Approximate values from a learned model (not first-principles results):

ML-DFT-r2SCAN predicts that Ti3Cr2Co3B20Ir2 (P-43m) has a logarithmic volume derivative of the magnetic moment of 3.38.
ML-r2SCAN+U predicts that Al₂CoO(SiO₃)₂ (P2₁) has a logarithmic volume derivative of the magnetic moment of 0.02.
ML-DFT-r2SCAN predicts that Ti13V2Fe6Ni3 (P4/mmm) has a logarithmic volume derivative of the magnetic moment of 4.05.
ML-r2SCAN+U gives Tl₂NiGeO₅ (P2₁) a logarithmic volume derivative of the magnetic moment of 0.05.